Surrogate-model predictions

With ML-predicted r2SCAN+rVV10, we obtain for R3m BaTiO3(11-20) on P21/c Ca3WO6(010) a work of separation of 2.45 J/m².